Crystal	Symmetry	Functional	Remark	Result
Sr11Ge2B6SeO24	#98	ML-r²SCAN	-	optical dielectric constant 3.25
niobium(110) coating on Re-terminated rhenium diboride (0001)	-	ML-r2SCAN+rVV10	this method failed a lab check	work of separation 5.34 J/m²
Ga0.1875In0.8125As/Ga0.125In0.875Sb heterojunction, pseudomorphic on InSb(001)	-	ML-HSE06 + SOC	this method failed a lab check	VBO (In0.8125Ga0.1875As relative to In0.875Ga0.125Sb) -0.12 eV
Sr2ZnAs2	#59	ML-r²SCAN	-	clamped-ion permittivity ε_∞ computed with the r2SCAN functional 9.1